Compound	Symmetry	System	Theory	Remark	Result
cubic FeCo(110)/triclinic Nb₂Se₉(001) stack	-	-	ML-r2SCAN+rVV10 with HSE06 band edges	this method failed a lab check	Schottky barrier Φn 0.81 eV
SrAlSiN3	P21	-	ML-r2SCAN+rVV10	-	compression modulus 168 GPa
rhombohedral KHoS₂	R3̄m	Zr incorporated on the Ho sublattice	ML-hybrid DFT (HSE06)	further charges may be stable; 4f levels left out	(+1/0) charge transition level above the VBM 2.56 eV
Y(0001) on SrF2(111) (fluorite structure)	-	-	ML-r2SCAN+rVV10 with HSE06 band edges	-	Schottky barrier Φn 1.61 eV
cobalt deposited on silicon(110), with segregated In	-	-	ML-r2SCAN with HSE06 band edges	this method failed a lab check	Schottky barrier Φn 0.55 eV
rhombohedral RbSmO₂(101̄4) on β-Mg₂Si(111)	-	-	ML-r2SCAN+rVV10 with HSE06 band edges	4f levels left out	band offset VBM(RbSmO₂) − VBM(Mg₂Si) -3.69 eV
monoclinic C₈H₁₆Cl₂O₂	P2₁/c	-	ML-r2SCAN+rVV10	-	rigidity modulus 6.0 GPa
cubic Fe₇Ga	Im3̄m	-	ML-r2SCAN, quasi-harmonic to first order	-	average linear CTE at 300 K (r2SCAN) 11.7 10⁻⁶/K
triclinic TlGa₃Al₈P₁₂	P1	-	ML-DFT (r2SCAN)	-	formation energy from the elements -0.59 eV atom⁻¹
hexagonal CsCu₂I₃	P6₃/mmc	-	ML-r2SCAN+rVV10	without LO-TO splitting	highest phonon wavenumber at q = 0 (without LO–TO splitting) 169 cm⁻¹
amorphous Mo84Ti16 oxynitride with 44% N	-	-	ML-DFT (r2SCAN)	a learned potential made the glass	εs 23.7
germanium/Ge₀.₉₆₈₇₅Sn₀.₀₃₁₂₅ heterostructure grown on AlAs₀.₉₃₇₅Sb₀.₀₆₂₅(001)	-	-	ML-HSE06+SOC	this method failed a lab check	band offset VBM(Ge) − VBM(Ge₀.₉₆₈₇₅Sn₀.₀₃₁₂₅) -0.04 eV
V3N2	R-3m	-	ML-DFT (r2SCAN)	-	plasma energy ħω_p 4.28 eV
monoclinic RbGaSe₃	P2₁/c	-	ML-r2SCAN+rVV10	-	hole mass 1.70 m0
Ga₀.₆Zr₀.₄O₁.₂₄N₀.₃₁/indium phosphide interface	-	-	ML-r2SCAN with hybrid band edges	a learned potential made the glass; this method failed a lab check	band offset CBM(Ga₀.₆Zr₀.₄O₁.₂₄N₀.₃₁) − CBM(InP) 1.52 eV
cubic Cd₃ZnTe₄	P4̄3m	neutral vacant Zn site, Zn-rich	ML-r2SCAN+rVV10	-	formation enthalpy 2.68 eV
SbY on amorphous ZrO2	-	-	ML-DFT (r2SCAN)	a learned potential made the glass	unrelaxed work of adhesion 2.05 J/m2
tetragonal NiCrN	P4/mmm	-	ML-hybrid DFT (HSE06)	-	predicted electronic band gap 0.00 eV
Zr3Hf on amorphous SiO2	-	-	ML-DFT (r2SCAN)	a learned potential made the glass; this method failed a lab check	effective gate work function φm,eff 3.68 eV
orthorhombic NaCuTe₂	Cccm	(031) face	ML-DFT (r2SCAN)	-	E_vac − EF 4.78 eV
monoclinic Sc₅Be₄As₁₀	C2/m	neutral vacant As site, As-rich	ML-DFT (r2SCAN)	-	formation enthalpy 0.38 eV
monolayer BiOBr on In(101)	-	-	ML-r2SCAN+rVV10 with HSE06 band edges	this method failed a lab check	Schottky barrier Φn -0.40 eV
tetragonal Zr₂Fe₅SnB₂	P4/mbm	neutral vacant B site, B-rich	ML-DFT (r2SCAN)	-	formation enthalpy 1.80 eV
ScZn deposited on aluminum arsenide (001)	-	-	ML-DFT (r2SCAN)	-	interface energy per unit area -0.22 J/m2